Calculated results with some random noise added

cubic Sc₂O₃ (space group Ia-3), Mg incorporated on the Sc sublattice by approximate HSE06 → ε(0/−) − Ev 0.45 eV
AlN, B incorporated on the Al sublattice adjacent to Zr incorporated on the Al sublattice by approximate HSE06 → ε(2+/+) − Ev -0.13 eV
monoclinic Ga₂O₃, Fe incorporated on the Ga sublattice adjacent to H at an interstitial site by approximate HSE06 → ε(2+/+) − Ev -0.03 eV
monoclinic HfO₂ (space group P2₁/c), Si incorporated on the Hf sublattice adjacent to Cu at an interstitial site by approximate HSE06 → ε(2+/+) − Ev 2.57 eV
rhombohedral perovskite LaAlO₃, Hf incorporated on the Al sublattice adjacent to a missing La atom by approximate HSE06 (remark: the host may rearrange around Hf_Al–v_La(0)) → ε(0/−) − Ev 0.06 eV
Si, substitutional S impurity adjacent to C at an interstitial site by approximate HSE06 (remark: S_Si–C_i(0) can rearrange into a lower defect; S_Si–C_i(0) has rearranged away from the named sites; S_Si–C_i can rearrange into a lower defect) → ε(+/0) − Ev 0.84 eV
monoclinic ZrO₂ (space group P2₁/c), Nb incorporated on the Zr sublattice adjacent to H at an interstitial site by approximate HSE06 → ε(2+/+) − Ev 3.41 eV
hafnon (HfSiO₄), B incorporated on the Si sublattice adjacent to P incorporated on the Si sublattice by approximate HSE06 → ε(+/0) − Ev 0.47 eV
GaN, C incorporated on the Ga sublattice adjacent to C incorporated on the N sublattice by approximate HSE06 → ε(+/0) − Ev 0.18 eV
bixbyite In₂O₃, Zr incorporated on the In sublattice adjacent to a missing In atom by approximate HSE06 (remark: the host may rearrange around Zr_In–v_In(+1)) → ε(+/2−) − Ev 1.49 eV
sapphire (Al₂O₃), Mg incorporated on the Al sublattice adjacent to a missing Al atom by approximate HSE06 (remark: Mg_Al–v_Al(+1) can rearrange into a lower defect; the host may rearrange around Mg_Al–v_Al(+1); Mg_Al–v_Al(0) can rearrange into a lower defect; Mg_Al–v_Al can rearrange into a lower defect) → ε(+/0) − Ev 0.76 eV